ML estimates for possibly hypothetical materials (not simulated directly).

With ML-r2SCAN with HSE06 band edges, we obtain for a ZrGe/CdSe(000-1) Schottky contact (remark: this method failed a lab check) a p-type Schottky barrier of 1.35 eV.